Please note that all values here are machine-learned estimates of the indicated method's results, not actual calculations or measurements. Some random noise has been added.

The minimum segregation energy (interface minus semiconductor interior, at the most favourable site) obtained with ML-r2SCAN for an interface between Hf₀.₆Mg₀.₄O₁.₆ and Si(001) containing an interstitial B atom (remark: an idealized interface; a learned potential made the glass) is about -2.0 eV.
This section concerns TaB₂ on Si(001) with one F atom in an interstitial position at the interface (remark: an idealized interface), whose dopant segregation energy (best interface site relative to the semiconductor interior, negative if the interface is preferred) in ML-r2SCAN is about -1.45 eV.
For Zn substituting for Ge at the interface of NiGa (CsCl type) on Ge(001) (remark: an idealized interface), the ML-r2SCAN dopant segregation energy (best interface site relative to the semiconductor interior, negative if the interface is preferred) is about -0.8 eV.
Here the dopant segregation energy for the Cr_i defect at the interface that Ge(111) forms with PtGe₂ (remark: an idealized interface) is given by ML-r2SCAN as about -2.35 eV.
Property: energy of segregation (dopant at the optimal interface site minus dopant in the semiconductor); system: a single Na interstitial at the interface of Si(110) with an overlayer of Mo₃Si (A15) (remark: an idealized interface); ML-r2SCAN value: -1.5 eV.
Our ML-r2SCAN estimate of the energy of segregation (dopant at the optimal interface site minus dopant in the semiconductor) for Bi on a host lattice site at the interface of Hf₅Ge₃ on Ge(111) (remark: an idealized interface) is -1.36 eV.
